These calculated values have been blurred a little, so none is exact

## baddeleyite-type hafnium dioxide, pair made of fluorine at the oxygen position and niobium at the hafnium position
approximate HSE06 results
binding energy (positive if they attract) (F_O(+1) + Nb_Hf(+1) → F_O–Nb_Hf(+2)): -0.03 eV